{"compound": "ScNiAl₂ intermetallic", "space_group": "P4̄2m", "method": "ML-r²SCAN", "density of electronic states at ε_F [per eV per atom]": 0.41}
{"compound": "P63/mmc WB2(0001) on P3121 Te(10-10), fit 2", "method": "ML-r2SCAN+rVV10 with HSE06 band edges", "remark": "this method failed a lab check", "hole injection barrier [eV]": 0.2}
{"compound": "Co₂Ni₃Pt intermetallic", "space_group": "R3̄m", "method": "ML-r²SCAN", "DOS at E_F [per eV per atom]": 0.9}
{"compound": "CaV4Rh5", "space_group": "P4/mmm", "method": "ML-r²SCAN", "absorptive part of the interband relative permittivity at 0.5 eV": 81}
{"compound": "LuMnGe2", "space_group": "Pbam", "method": "ML-r²SCAN", "universal elastic anisotropy index": 0.13}
{"compound": "lanthanum copper boride LaCu₃B₂", "space_group": "P6/mmm", "method": "ML-r²SCAN", "resistivity scaling figure of merit ρλ for the best axis [×10⁻¹⁶ Ω m²]": 9}
{"compound": "BrClH₆O₄S₅", "space_group": "C2/c", "method": "ML-r2SCAN+rVV10", "V/N [Å3/atom]": 15}
{"compound": "titanium silver germanide Ti₂AgGe", "space_group": "P4/mmm", "method": "ML-r²SCAN", "reflectivity (550 nm) [%]": 50}
{"compound": "Sr2CrSbO6", "space_group": "I4/m", "method": "ML-r2SCAN+U shifted to the HSE06 gap", "optical birefringence at 589 nm": 0.012}
{"compound": "BeIn₂Rb₃S₂₄Sc₃Si₈", "space_group": "I4̄", "system": "absolute temperature 300 K", "method": "ML-r²SCAN", "percentage contribution of four-phonon processes to the scattering of heat-carrying phonons": 19}
{"compound": "PrCo3Ga2", "space_group": "P6/mmm", "method": "ML-r²SCAN", "reflectivity (550 nm) [%]": 52}
{"compound": "ordered Ca₀.₅Sr₀.₅F₂", "space_group": "Cmc2₁", "method": "ML-r²SCAN", "F_vib(298 K) [meV atom⁻¹]": 4}
{"compound": "Ca₆Ra₃S₄Se₈Sr₃", "space_group": "P1", "method": "ML-r2SCAN+rVV10", "F_vib(1000 K) [meV atom⁻¹]": -444}
{"compound": "Hf₄ScIr₂Pd intermetallic", "space_group": "C2/m", "method": "ML-r²SCAN", "λ × ρ_0 [×10⁻¹⁶ Ω m²]": 18}
{"compound": "Ca₂ZrScAl₂ intermetallic", "space_group": "R3m", "method": "ML-r²SCAN", "absorptive part of the interband relative permittivity at 1.25 eV": 27}
{"compound": "Ga2Sn2O5", "space_group": "P21/c", "method": "ML-r2SCAN + SOC", "valence-band spin splitting Δ_v [meV]": 0.0}